A fitted model's guesses for known or invented materials:

Cu2ZnSiTe3S in Cm, neutral S vacancy, S-rich
functional: ML-r²SCAN
defect formation energy: 2.9 eV

hafnium molybdenum nitride HfMo3N6 in P63/mcm, point defect V_{N}×, N-rich
functional: ML-r²SCAN
defect formation energy: 0.4 eV

Li2NiIn intermetallic in F-43m, point defect V_{In}×, In-rich
functional: ML-PBEsol
defect formation energy: 2.0 eV

Hf2TiIn intermetallic in Fm-3m, point defect V_{Hf}×, Hf-rich
functional: ML-r²SCAN
defect formation energy: 1.5 eV

Ag3CuHf2O6 in P63, neutral O vacancy, O-rich
functional: ML-r²SCAN
defect formation energy: 4.1 eV

Au2Se in C2/m, neutral Se vacancy, Se-rich
functional: ML-r²SCAN
defect formation energy: 1.3 eV

ScPS in Pnma, point defect V_{S}×, S-rich
functional: ML-r²SCAN
defect formation energy: 3.1 eV

YSiSb2 in P4/nmm, neutral Y vacancy, Y-rich
functional: ML-r²SCAN
defect formation energy: 3.6 eV

KSbTeO6 in I4/mmm, neutral Sb vacancy, Sb-rich
functional: ML-r²SCAN
defect formation energy: 10.7 eV

hafnium titanium zinc nitride HfTi2ZnN in Cmcm, point defect V_{N}×, N-rich
functional: ML-r²SCAN
defect formation energy: 5.0 eV

LaAlGeO5 in Pbam, point defect V_{La}×, La-rich
functional: ML-r²SCAN
defect formation energy: 14.4 eV

BaCrNi6 in C2/m, neutral Cr vacancy, Cr-rich
functional: ML-r2SCAN+U
defect formation energy: 1.4 eV

Ho2Rh3Ga9 intermetallic in Cmcm, point defect V_{Ga}×, Ga-rich
functional: ML-r²SCAN
defect formation energy: 1.7 eV

lutetium vanadium oxide LuVO4 in I41/amd, point defect Vac_{Lu}×, Lu-rich
functional: ML-r²SCAN
defect formation energy: 15.7 eV

CaB3C in P4/mbm, neutral C vacancy, C-rich
functional: ML-r²SCAN
defect formation energy: 2.0 eV

Na2Ca8Mg2SiS13 in P21/m, point defect V_{Na}×, Na-rich
functional: ML-r²SCAN
defect formation energy: 3.2 eV